Surrogate-model predictions

| Crystal | Space group | Case | Theory | Remark | Result |
|---|---|---|---|---|---|
| HfZrO4 | Pc | vacancy of Hf next to interstitial Co, an ordered alloy | estimated HSE06 | shallow levels aren't counted | thermodynamic charge transition level (+3/+2) from the valence band 0.98 eV |
| 4H-SiC | P63mc | Sc_Si-Te_C pair | ML-predicted HSE06 | shallow levels aren't counted | ε(+2/+1) referenced to the valence band edge 0.05 eV |
| rutile GeO2 | - | Mg replacing a Ge atom paired with N in place of one O atom | ML-estimated HSE06 | shallow levels aren't counted | ε(+2/+1) above the valence band maximum 1.21 eV |
| bixbyite In2O3 | - | complex of substitutional W on the In sublattice and a Cl atom at an interstitial site | ML-estimated HSE06 | shallow levels aren't counted | position of the +3/+2 level above the VBM 2.38 eV |
| sinoite (Si2N2O) | - | Sc substituting for Si and one Cl atom in place of a host O atom side by side | ML-estimated HSE06 | shallow levels aren't counted | E(0/-2) − E_VBM 5.3 eV |
| wurtzite AlN | P63mc | Fe on Al's site next to interstitial N | ML-HSE06 | shallow levels aren't counted | transition level for -2/-4 relative to the VBM 5.43 eV |
| anatase TiO2 | - | single Ta atom replacing Ti paired with P at a site normally held by Ti at nearest-neighbour distance | ML-HSE06 | shallow levels aren't counted | E(+2/0) − E_VBM 3.56 eV |
| zircon-type ZrSiO4 | - | B on Si's site next to Mg on Zr's site | ML-estimated HSE06 | shallow levels aren't counted | transition level above valence band (-1/-2) 1.7 eV |
| wurtzite BeO | - | O vacancy beside In replacing a Be atom | surrogate HSE06 | shallow levels aren't counted | -1/-2 charge-state transition energy above the VBM 8.04 eV |
| ZB GaAs | - | interstitial Li and substitutional Cl on the As site on neighbouring sites | ML-HSE06 | shallow levels aren't counted | transition level above valence band (+3/+1) 0.56 eV |
| wurtzite GaN | - | 1NN complex of C at a site normally held by Ga with Zr at a site normally held by Ga | ML-estimated HSE06 | shallow levels aren't counted | location of ε(+1/0) above the valence band edge 2.98 eV |
| corundum (Al2O3) | - | Cu replacing an Al atom next to Nb at an Al site | ML-HSE06 | shallow levels aren't counted | thermodynamic 0/-1 level above the valence band 4.56 eV |
| cubic BN | - | complex of substitutional Ge on the B sublattice and Li in place of one B atom | surrogate HSE06 | shallow levels aren't counted | transition level above valence band (0/-1) 1.24 eV |
| β-Si3N4 | - | Sn at a Si site next to a Si atom at an interstitial site | ML-predicted HSE06 | shallow levels aren't counted | transition level above valence band (-2/-4) 5.69 eV |
| zinc-blende InP | - | Sc_In-V_P pair | ML-HSE06 | shallow levels aren't counted | transition level for +3/+1 relative to the VBM 0.19 eV |
| tungstenite (WS2) | P63/mmc | 1NN complex of Sn at a site normally held by W with a single Re atom replacing W | surrogate HSE06 | shallow levels aren't counted | ε(0/-1) − E_V 0.11 eV |
| tetragonal SrTiO3 | - | Be on Sr's site next to Ga on Sr's site | ML-estimated HSE06 | shallow levels aren't counted | transition level above valence band (+3/+2) 0.39 eV |
| fluorite CaF2 | - | La on Ca's site next to Ti on Ca's site | surrogate HSE06 | shallow levels aren't counted | transition level above valence band (+2/+1) 5.96 eV |
| hexagonal La2O3 | - | complex of a S atom occupying an O site and Sr at a La site | estimated HSE06 | shallow levels aren't counted | (+1/-1) level measured from the valence band maximum 2.23 eV |
| m-HfO2 | - | Nb_Hf-Be_i pair | ML-estimated HSE06 | shallow levels aren't counted | transition level for -2/-3 relative to the VBM 5.63 eV |
| CuAu-I ordered InGaAs2 | P-4m2 | La_Ga-V_Ga pair, an ordered alloy | ML-estimated HSE06 | shallow levels aren't counted | ε(-2/-3) referenced to the valence band edge 0.62 eV |
| α-quartz SiO2 | - | Al on Si's site next to Lu on Si's site | ML-predicted HSE06 | shallow levels aren't counted | 0/-1 level, VBM-referenced 1.76 eV |
| baddeleyite (ZrO2) | - | interstitial Cl and one Sc atom in place of a host Zr atom on neighbouring sites | ML-estimated HSE06 | shallow levels aren't counted | transition level above valence band (0/-1) 2.68 eV |
| rock-salt MgO | - | 1NN complex of Li occupying one Mg site with Hf substituting for Mg | estimated HSE06 | shallow levels aren't counted | transition level above valence band (+1/0) 5.72 eV |
| HfSiO4 | I41/amd | nearest-neighbor pair of interstitial chlorine and a phosphorus atom occupying a silicon site | ML-HSE06 | shallow levels aren't counted | ε(-2/-4) referenced to the valence band edge 6.8 eV |
| zinc-blende CdTe | F-43m | Si on the Te sublattice in the first coordination shell of substitutional C on the Te site | ML-estimated HSE06 | shallow levels aren't counted | location of ε(0/-2) above the valence band edge 0.78 eV |
| c-Si | - | complex of a Pt atom occupying a Si site and a Cu interstitial | ML-predicted HSE06 | shallow levels aren't counted | 0/-1 charge-state transition energy above the VBM 0.84 eV |
| zinc-blende ZnS | - | complex of a Fe interstitial and a Ni interstitial | surrogate HSE06 | shallow levels aren't counted | ε(+1/0) − E_V 2.19 eV |
| rhombohedral LaAlO3 | - | substitutional Re on the Al site next to one Cu atom in place of a host La atom | ML-estimated HSE06 | shallow levels aren't counted | E(+1/0) − E_VBM 2.61 eV |
| beta-Ga2O3 | - | complex of the Ga interstitial and an extra Co atom between lattice sites at nearest-neighbour separation | estimated HSE06 | shallow levels aren't counted | E(+5/+4) − E_VBM 1.87 eV |
| cuprite (Cu2O) | - | Sn on the Cu site paired with Zn in place of one Cu atom | ML-predicted HSE06 | shallow levels aren't counted | +2/+1 charge-state transition energy above the VBM 1 eV |
| cubic Sc2O3 | Ia-3 | Ga on Sc's site next to interstitial Cu | surrogate HSE06 | shallow levels aren't counted | (-1/-3) level measured from the valence band maximum 5.65 eV |